Estimated by a model fitted to DFT

Crystal	Functional	Remark	Work of separation [J/m²]
ZrRu(111) (Pm-3m) on top of BaTiO3(210) (P4mm)	ML-estimated r2SCAN+rVV10	this method failed a lab check: work of separation	2.2
Tm(0001) (P63/mmc) on top of YSi2(103) (I41/amd)	ML-estimated r2SCAN+rVV10	-	2.6
Cu2GeTe3(101) (Imm2) on top of Ti5Si3(0001) (P63/mcm)	ML-estimated r2SCAN+rVV10	-	3.1
Al3Sc(111) on top of SiO2(101) (α-cristobalite type)	ML-estimated r2SCAN+rVV10	this method failed a lab check: a work of adhesion's change between two substrates	0.3
RbYS2(10-11) (R-3m) on top of ZnSiN2(100) (Pna21)	ML-estimated r2SCAN+rVV10	-	0.6
P63/mmc MoS2(0001) on P-4m2 AlGaAs2(112) [zincblende (110)]	ML-estimated r2SCAN+rVV10	-	0.3
TiSe(10-10) (P63/mmc) on top of SrPd5(10-10) (P6/mmm)	ML-estimated r2SCAN+rVV10	-	2.4
SrTl(110) (Pm-3m) on top of SrZrO3(010) (Pnma)	ML-estimated r2SCAN+rVV10	this method failed a lab check: work of separation	1.1
Pt(100) (Fm-3m) on top of BaTiO3(110) (P4mm)	ML-estimated r2SCAN+rVV10	this method failed a lab check: work of separation	1.4
NbSi2(10-10) (P6222) on top of Na(110) (Im-3m)	ML-estimated r2SCAN+rVV10	-	1.3
RbHoSe2(10-14) (R-3m) on top of RbCaF3(110) (Pm-3m)	ML-estimated r2SCAN+rVV10	-	0.6
Fm-3m Co(110) on C2/m Gd3BiO3(100)	ML-estimated r2SCAN+rVV10	this method failed a lab check: work of separation	2.4
Au(111) on top of SiO2(100) (rutile type)	ML-estimated r2SCAN+rVV10	this method failed a lab check: a work of adhesion's change between two substrates	0.4
MgB2(0001) (P6/mmm) on top of NaHoS2(0001) (R-3m)	ML-estimated r2SCAN+rVV10	this method failed a lab check: work of separation	0.7
CuInTe2(110) (I-42d) on top of InS(010) (Pnnm)	ML-estimated r2SCAN+rVV10	-	0.6
Pd5B2(100) (C2/c) on top of Ho2O2Se(01-11) (P-3m1)	ML-estimated r2SCAN+rVV10	this method failed a lab check: work of separation	1.3
NbC(100) (Fm-3m) on top of CaBr2(100) (Pnnm)	ML-estimated r2SCAN+rVV10	this method failed a lab check: work of separation	0.3
YPt3(111) (Pm-3m) on top of LaOF(001) (P4/nmm)	ML-estimated r2SCAN+rVV10	this method failed a lab check: work of separation	1.1
Pd(001) on top of scheelite-type LiYF4(112)	ML-estimated r2SCAN+rVV10	this method failed a lab check: a work of adhesion's change between two substrates	0.5
BiOBr(001) (P4/nmm) on top of AlSb(100) (F-43m)	ML-estimated r2SCAN+rVV10	-	0.5
ZrSi2(021) (Cmcm) on top of Ag(111) (Fm-3m)	ML-estimated r2SCAN+rVV10	-	2.1
MgAl2O4(110) (Fd-3m) on top of BeTe(110) (F-43m)	ML-estimated r2SCAN+rVV10	-	1.4
PrMg(110) (Pm-3m) on top of KHoS2(0001) (R-3m)	ML-estimated r2SCAN+rVV10	this method failed a lab check: work of separation	0.1
TiAl(101) on top of B-terminated aluminium diboride-type ScB2(0001)	ML-estimated r2SCAN+rVV10	this method has passed no lab check, and failed one on pairs that react	5.6
ZrO2(001) (P42/nmc) on top of Sr2GeSe4(010) (Ama2)	ML-estimated r2SCAN+rVV10	-	0.7
HoRh(111) (Pm-3m) on top of AcH2(111) (Fm-3m)	ML-estimated r2SCAN+rVV10	-	2.1
Ca(111) on top of Al2O3(01−12) (corundum type)	ML-estimated r2SCAN+rVV10	this method failed a lab check: a work of adhesion's change between two substrates	1.3
P21/c LaVO4(001) on P41212 TeO2(110)	ML-estimated r2SCAN+rVV10	-	0.7
Li3NbO4(110) (I-43m) on top of ZnSnP2(110) (I-42d)	ML-estimated r2SCAN+rVV10	-	0.7
Ni3P(110) (I-4) on top of Ni(111) (Fm-3m)	ML-estimated r2SCAN+rVV10	-	3.6
Re(0001) (P63/mmc) on top of Cu2CdSnTe4(101) (I-42m)	ML-estimated r2SCAN+rVV10	this method failed a lab check: work of separation	2.2
NiMnSb(111) (F-43m) on top of K2Pt(110) (Fm-3m)	ML-estimated r2SCAN+rVV10	this method failed a lab check: work of separation	1.5